These calculated values have been blurred a little, so none is exact.

Property: energy of segregation from the bulk; system: Al in a void on the film side of the a-Ti0.50(Si,Ge)0.50/Si0.5Ge0.5 interface (sample 11, site 1, coordinated by 1 Ti, 2 Ge and 1 Si); approximate HSE06 with spin–orbit coupling value: about -0.3 eV.
Note that the approximate HSE06 with spin–orbit coupling energy of segregation from the bulk for a-Hf0.50Si0.50/Si (contact sample 4, dopant: P_Si, plane 2, site 1, NN: 4 Si) is -0.62 eV.
Turning to Ga for Si in the film (site 1, with 4 Ti and 3 Si as neighbours) at a contact of amorphous Ti0.50Si0.50 on Si, sample 3, the approximate r²SCAN (VASP, relaxed) energy of segregation from the bulk amounts to -0.92 eV.
The predicted energy of segregation from the bulk for sample 4 of the contact of amorphous Ti0.50(Si,Ge)0.50 on Si0.5Ge0.5 with Ge replaced by P at plane 3, site 4 (3 Ge and 1 Si neighbours), using approximate HSE06 (Ansatz, unrelaxed), is about -0.31 eV.
For a-Ti0.33Si0.67/Si (contact sample 2, dopant: Ga_Si, plane 2, site 1, NN: 4 Si), the energy of segregation from the bulk expected from approximate r²SCAN (VASP, relaxed) is 0.0 eV.
In this work, the energy of segregation from the bulk for P for Si in plane 2 (site 4, with 1 Ni, 2 Ge and 2 Si as neighbours) at a contact of amorphous Ni0.50(Si,Ge)0.50 on Si0.5Ge0.5, sample 4 at the approximate r²SCAN (VASP, relaxed) level is about -1.09 eV.
